Values estimated by a neural network for materials that may not exist:

ML-r2SCAN with HSE06 band edges run on ordered In₀.₇₅Ga₀.₂₅P (P4̄3m), S(P) center (remark: further charges may be stable) finished: transition level ε(-1/0) measured from the VBM = 1.8 eV
ML-r2SCAN run on K₂Ca₄USi₄O₁₆ (P1̄) finished: r2SCAN high-frequency relative permittivity = 2.9